| Formula | Symmetry | Functional | Remark | Amorphous limit of the lattice thermal conductivity [W/m·K] |
|---|---|---|---|---|
| Co4MnSe5 | Cm | ML-r2SCAN | - | 0.556 |
| monoclinic Hf4Zr6V3Pt3 | Pm | ML-r2SCAN | probably metallic, and in good metals electrons carry most of the heat | 0.659 |
| monoclinic MnV3Si2O8 | C2/m | ML-r2SCAN+U | - | 1.93 |
| orthorhombic Ba2ScGdS5 | Cmmm | ML-r2SCAN+rVV10 | - | 0.623 |
| Sr3Co8 | Immm | ML-r2SCAN | probably metallic, and in good metals electrons carry most of the heat | 0.677 |
| tetragonal Nb4SiBi2 | I4/mcm | ML-r2SCAN | probably metallic, and in good metals electrons carry most of the heat | 0.768 |
| monoclinic Ga4PTe2S | P2/m | ML-r2SCAN+rVV10 | - | 0.579 |
| trigonal SrCa2S3 | P-3m1 | ML-r2SCAN+rVV10 | - | 0.89 |
| Zr2Mo5 | R-3m | ML-r2SCAN | probably metallic, and in good metals electrons carry most of the heat | 0.91 |
| cubic RhPdAl2 | Fm-3m | ML-r2SCAN | probably metallic, and in good metals electrons carry most of the heat | 1.01 |
| rhombohedral La7InI12 | R-3 | ML-r2SCAN+rVV10 | probably metallic, and in good metals electrons carry most of the heat | 0.246 |
| rhombohedral Mo2VSe2S4 | R3m | ML-r2SCAN+rVV10 | - | 0.743 |
| orthorhombic Zn3Ag2Hg6PdRh12 | Cmmm | ML-r2SCAN | probably metallic, and in good metals electrons carry most of the heat | 0.699 |
| triclinic Fe4CoTe2Se2 | P1 | ML-r2SCAN | probably metallic, and in good metals electrons carry most of the heat | 0.498 |
| tetragonal Sc3TiAl2 | P-4m2 | ML-r2SCAN | probably metallic, and in good metals electrons carry most of the heat | 1.07 |
| monoclinic potassium hexafluoronickelate(III) (K3NiF6) | P2_1/c | ML-r2SCAN+U | - | 0.804 |